The ML-estimated thermal conductivity of ordered Al0.25In0.75Sb0.125P0.875 is 0.70 W/m·K.
Among its properties, Dy2Mg3Sb2As2 has an ML-estimated room-temperature thermal conductivity of 0.90 W/(m K).
At room temperature the ML-estimated thermal conductivity of the calcium titanium oxide CaTi2O5 is approximately 0.018 W/(cm K).
"the lutetium silver selenide Lu5AgSe8","ML-estimated thermal conductivity","3.70 W/(m K)"
Bear in mind that AgAl4Br2O12Rb has an ML-estimated room-temperature thermal conductivity of 0.0187 W/(cm K).